Estimated by a model fitted to DFT

P-6m2 MoP(10-11) covered by Pnnm PtGe2(110) was studied in ML-r²SCAN+rVV10, where its work of separation equals 2.32 J/m². 6H SiC(0001)B covered by Pn-3m Cu2O(111) was studied in ML-r²SCAN+rVV10, where its work of separation equals 2.27 J/m². Pm-3m LuMg(111) covered by I41md NbAs(001) was studied in ML-r²SCAN+rVV10, where its work of separation equals 3.39 J/m². Pnma SrRuO3(010) covered by Pm-3m SrTl(100) was studied in ML-r²SCAN+rVV10, where its work of separation equals 4.13 J/m². Within ML-r²SCAN+rVV10, Fddd RuAl2(101) covered by Pnma IrSi(101) (remark: this method failed a lab check: work of separation) is found to have a work of separation of 3.7 J/m². CuZn(110)/TiO2(001) (anatase structure) was studied in ML-r²SCAN+rVV10 (remark: this method failed a lab check: a work of adhesion's change between two substrates), where its work of separation equals 0.83 J/m². Within ML-r²SCAN+rVV10, R-3m PdCoO2(0001) on F-43m AlP(100) (remark: this method failed a lab check: work of separation) is found to have a work of separation of 3.64 J/m². Within ML-r²SCAN+rVV10, CuAu(101)/YB-terminated YB2(11−21) (aluminium diboride structure) (remark: this method has passed no lab check, and failed one on pairs that react) is found to have a work of separation of 2.51 J/m². F-43m CdTe(110) covered by I41/amd ScVO4(101) was studied in ML-r²SCAN+rVV10, where its work of separation equals 0.41 J/m². P63/mmc Co(0001) covered by Pm-3m Ti3AlN(110) was studied in ML-r²SCAN+rVV10, where its work of separation equals 4.36 J/m². P4/nmm ZrSiSe(001) on Fm-3m KI(100) was studied in ML-r²SCAN+rVV10 (remark: this method failed a lab check: work of separation), where its work of separation equals 0.27 J/m². F-43m LiAlSi(110) on Fddd Ag2SO4(011) was studied in ML-r²SCAN+rVV10, where its work of separation equals 1.92 J/m². P-6m2 ZrTe(10-11) covered by P6/mmm NdGa2(0001) was studied in ML-r²SCAN+rVV10, where its work of separation equals 2.26 J/m². Within ML-r²SCAN+rVV10, CuPd(110)/TiC(110) (rock salt structure) (remark: this method has passed no lab check, and failed one on pairs that react) is found to have a work of separation of 3.8 J/m². Fm-3m Ir(111) on I4122 CdAs2(110) was studied in ML-r²SCAN+rVV10 (remark: this method failed a lab check: work of separation), where its work of separation equals 2.17 J/m². C2/m TiO(20-1) covered by Pm-3m ThRh3(100) was studied in ML-r²SCAN+rVV10, where its work of separation equals 4.67 J/m². C2/m As2Te3(001) covered by P63/mmc LaSeF(0001) was studied in ML-r²SCAN+rVV10, where its work of separation equals 0.43 J/m². Within ML-r²SCAN+rVV10, Imm2 SrSi6N8(110) covered by Pmmn Ag3Sn(001) (remark: this method failed a lab check: work of separation) is found to have a work of separation of 1.72 J/m². Within ML-r²SCAN+rVV10, Pm-3m FeNi3(111) covered by P63/mmc TaS2(0001) is found to have a work of separation of 2.01 J/m². Fm-3m Cu(100) on I4/m Nb5Se4(100) was studied in ML-r²SCAN+rVV10, where its work of separation equals 0.96 J/m². Within ML-r²SCAN+rVV10, Im-3m Na(110) covered by Fm-3m Rh(111) is found to have a work of separation of 1.64 J/m². C2/m NbSb2(10-1) covered by Im-3m Fe(110) was studied in ML-r²SCAN+rVV10, where its work of separation equals 2.4 J/m². Within ML-r²SCAN+rVV10, Cmcm HfSi2(010) on P63/mmc La(0001) is found to have a work of separation of 2.9 J/m². P-3m1 Mg3Sb2(0001) covered by P63/mcm Nb5N6(0001) was studied in ML-r²SCAN+rVV10 (remark: this method failed a lab check: work of separation), where its work of separation equals 2.03 J/m². Fm-3m BaS(100) covered by P63/mmc GaSe(0001) was studied in ML-r²SCAN+rVV10, where its work of separation equals 0.3 J/m². Fm-3m Na2Se(111) covered by P21/m ZrTe3(001) was studied in ML-r²SCAN+rVV10 (remark: this method failed a lab check: work of separation), where its work of separation equals 0.28 J/m². Within ML-r²SCAN+rVV10, R-3m AgScO2(01-12) covered by F-43m HfPdSn(100) is found to have a work of separation of 1.97 J/m². Within ML-r²SCAN+rVV10, P-3m1 TiSe2(0001) covered by C2/m Ni3Sn4(20-1) is found to have a work of separation of 0.77 J/m². R-3m RbLuSe2(10-11) covered by P-6m2 NbN(10-10) was studied in ML-r²SCAN+rVV10 (remark: this method failed a lab check: work of separation), where its work of separation equals 0.33 J/m². Within ML-r²SCAN+rVV10, F-43m AlAs(111)A on F-43m GaAs(111)B is found to have a work of separation of 2.44 J/m². Within ML-r²SCAN+rVV10, Fm-3m ScB12(100) covered by Fd-3m ZrW2(100) is found to have a work of separation of 5.99 J/m². P63/mmc BaAgP(0001) on Fm-3m BaS(100) was studied in ML-r²SCAN+rVV10, where its work of separation equals 0.43 J/m².